Estimates, from a fitted model

compound | ML-estimated enthalpy of formation [eV/atom]
PdC: 0.23
La3NiCl11: -2.36
CoIr2: 0.02
TiSnSe4: -0.80
Ni3S: -0.30
Fe0.6Eu0.4S1.33: -1.24
BN5O14: -0.40
KGdSe2: -1.98
Ag3SeI (No. 221): -0.19
Na4Be3O5: -2.36
SSe5: 0.01
Pbcn Rh2Se3: -0.46
Li3Ga: -0.21
KCu9Te5: -0.24
Ag3AsSe4: -0.11
Rb2Si4O9: -2.99